# Predictions of a model fitted to DFT for known or invented materials

ML-r²SCAN predicts that Sr$_{6}$Cr$_{2}$RuO$_{12}$ in C2/m has an electron-phonon resistivity at 300 K of 89 μΩ cm.
ML-r²SCAN, quasi-harmonic to first order predicts that In$_{4}$SiC$_{4}$ in P6$_{3}$ has a mean linear thermal expansion coefficient at 300 K from r2SCAN of 6.2 ppm/°C.
ML-r²SCAN predicts that the point defect V$_{N}^{0}$ in AlHfN$_{2}$ in P4/mmm (N-rich) has a formation energy E$_{f}$ of 2.74 eV.
ML-r²SCAN with HSE06 band edges gives the point defect V$_{K}$ in K$_{2}$Li$_{3}$GaO$_{4}$ in P2$_{1}$/c (remark: further charges may be stable) an E(+1/0) - E$_{VBM}$ of 0.42 eV.
ML-r²SCAN gives the (102) surface plane of MgGa$_{2}$GeN$_{4}$ in I$\bar{4}$2m an ionization potential of 5.31 eV.
ML-r²SCAN gives IrSn$_{2}$ deposited on BAs(001) an interface energy E$_{int}$ of 0.89 J/m2.
ML-r²SCAN gives ZnTiAs$_{2}$O$_{6}$ in Cm a static ε$_{r}$ of 12.4.
ML-r²SCAN predicts that the (101) surface plane of ScAlTiO$_{5}$ in Pnnm (from the bulk band edges) has an ionization potential of 6.98 eV.